Surrogate-model predictions

wurtzite ZnO, Ga_Zn-C_i pair; ML-HSE06; binding energy with the Fermi level at the valence band's top: -1.18 eV
wurtzite GaN (P63mc), carbon atom occupying a gallium site next to an extra, interstitial potassium atom; estimated HSE06 (remark: shallow levels aren't counted); thermodynamic +2/0 level above the valence band: 2.81 eV
monoclinic HfO2, fluorine atom at an interstitial site beside an I_O substitution; estimated HSE06; charge-neutral pair binding energy: 4.86 eV
wurtzite AlN, C_N-N_i complex; estimated HSE06 (remark: shallow levels aren't counted); transition level for +1/0 relative to the VBM: 1.75 eV
HfSiO4 (I41/amd), Cl atom at an interstitial site with charge +3, zircon-type; ML-r2SCAN; rate-limiting migration barrier: 1.24 eV
anatase TiO2, Cl at an O site paired with an extra, interstitial N atom; surrogate HSE06; fixed-charge binding energy (q = +3): -0.44 eV
zinc-blende GaAs, complex of B at a Ga site and a Mn interstitial; ML-estimated HSE06; binding energy of the complex formed via B_Ga(0) + Mn_i(+2) → B_Ga–Mn_i(+2): 0.16 eV
monoclinic ZrO2, Hf in place of one Zr atom paired with S in place of one O atom; ML-predicted HSE06 (remark: shallow levels aren't counted); transition level above valence band (+6/+4): 1 eV
zinc-blende ZnSe (F-43m), B_Zn-Ta_Zn pair; ML-HSE06; binding energy for all-neutral constituents: 0.71 eV
diamond-cubic Ge, Se_Ge-Co_i pair; ML-HSE06; binding energy with pair and constituents neutral: 0 eV
α-Al2O3, nearest-neighbor pair of a potassium atom at an interstitial site and an extra, interstitial cobalt atom; ML-estimated HSE06; charge-conserving binding energy for Co_i(-1) + K_i(+1) → Co_i–K_i(0): 1.04 eV
quartz-type GeO2, Ca on Ge's site next to Cd on Ge's site; surrogate HSE06; binding energy of the +1 complex: 2.21 eV
2H-WS2 (P63/mmc), La on W's site next to interstitial vanadium (V, which isn't a vacancy); ML-predicted DFT-HSE06 (remark: shallow levels aren't counted); (+/0) donor level above the valence band: 0.34 eV
InGaZnO4 (P2/m), complex of Fe on the In sublattice and the F-on-O substitution at nearest-neighbour separation, an ordered alloy; ML-estimated HSE06 (remark: shallow levels aren't counted); +1/0 charge-state transition energy above the VBM: 2.03 eV
rock-salt MgO, Br at a site normally held by O in the first coordination shell of Co at an interstitial site; ML-estimated HSE06; binding energy of the pair in charge state +3: -0.81 eV
SiC (P63mc), vanadium migration by the interstitial mechanism, 4H, charge -1; ML-HSE06; migration barrier: 2.86 eV
alpha-quartz SiO2, nearest-neighbour pair of a single N interstitial and the H interstitial; estimated HSE06; energy lowering upon pairing, H_i(+1) + N_i(-1) → H_i–N_i(0): 3.59 eV
2H-MoS2 (P63/mmc), single C interstitial paired with the F_S substitutional defect at nearest-neighbour distance; ML-estimated HSE06; binding energy (positive if they attract) (Fermi level at mid-gap): 1.71 eV
bixbyite In2O3, Lu_In-Be_i pair; surrogate HSE06; fixed-charge binding energy for Lu_In(0) + Be_i(+2) → Lu_In–Be_i(+2): 0.11 eV
SiGe, ordered as zinc blende (the real alloy is random), Pd in interstitial configuration with charge +2; surrogate r2SCAN; long-range migration barrier: 0.58 eV
CuAu-I ordered InGaAs2 (P-4m2), nearest-neighbor pair of an O_As substitution and a La atom occupying a Ga site, an ordered alloy; surrogate HSE06; binding energy (Fermi level at the valence band's top): 0.91 eV
HfZrO4 (Pc), nearest-neighbor pair of Zn substituting for Zr and La at a Zr site, an ordered alloy; ML-estimated HSE06; charge-conserving binding energy for La_Zr(0) + Zn_Zr(0) → La_Zr–Zn_Zr(0): 1.14 eV
silicon, nearest-neighbour configuration of the O-on-Si substitution and the N_i defect; surrogate HSE06; charge-conserving binding energy for O_Si(0) + N_i(0) → O_Si–N_i(0): 2.39 eV
ZrSiO4 (I41/amd), Ag on Zr's site next to Te on O's site; surrogate HSE06; energy gain upon Ag_Zr(-3) + Te_O(0) → Ag_Zr–Te_O(-3): 0.82 eV
fluorite CaF2, -1 state of As on F moving with a neighbouring V_F; ML-HSE06; migration energy: 2.23 eV
β-Si3N4, first-neighbour pair formed by N at a site normally held by Si and B at a site normally held by Si; ML-predicted HSE06 (remark: shallow levels aren't counted); energy of the 0/-1 transition above the valence band top: 2.02 eV
Si2N2O (Cmc21), Na on the Si site beside C at a N site; surrogate HSE06; binding energy, neutral complex from neutral partners: 1.57 eV
zinc-blende ZnTe, Ga atom occupying a Zn site next to Ti on the Zn site; ML-predicted HSE06 (remark: shallow levels aren't counted); E(+1/0) − E_VBM: 1.91 eV
rhombohedral LaAlO3, complex of C at an O site and Li at an Al site; estimated HSE06; charge-neutral pair binding energy: 5.08 eV
cubic Y2O3 (Ia-3), interstitial Li next to interstitial O; surrogate HSE06; binding energy (positive if they attract) (Li_i(+1) + O_i(+1) → Li_i–O_i(+2)): -0.22 eV